These calculated values have been blurred a little, so none is exact

polar orthorhombic HfO2, Si on Hf's site next to Ti on Hf's site | approximate HSE06 (remark: Si_Hf–Ti_Hf(-4) may not be converged) | reaction energy gain for Si_Hf(-2) + Ti_Hf(-2) → Si_Hf–Ti_Hf(-4): -0.35 eV
wurtzite GaN (P63mc), F at an interstitial site paired with Cd at a site normally held by Ga at nearest-neighbour distance | approximate HSE06 (remark: Cd_Ga–F_i(+1) can rearrange into a lower defect; Cd_Ga–F_i can rearrange into a lower defect; F_i can rearrange into a lower defect) | binding energy (positive if they attract) (Fermi level at the valence band's top): -0.13 eV